Surrogate-model predictions

Crystal, System, Theory, "Association energy ((Ti_Hf-W_Hf)[+1] formed from Ti_Hf[0] + W_Hf[+1], energy cost of separating the pair) [eV]"
baddeleyite-type hafnia, tungsten-titanium pair (W_Hf–Ti_Hf), ML-DFT-HSE06, 0.1